La(H2PO2)3·H2O in P-1 was studied in ML-r2SCAN+rVV10, where its G equals 11.2 GPa.
Within ML-r²SCAN, Al5La6Ru in Cmmm is found to have a G of 27.3 GPa.
Li6Ni9Sb8Sn10Zn3 in Imm2 was studied in ML-r²SCAN, where its enthalpy of formation equals -0.29 eV per atom.
Within ML-r2SCAN+rVV10 with HSE06 band edges, KBr (100) covered by Pt (111) (remark: this method failed a lab check) is found to have an electron injection barrier of 2.75 eV.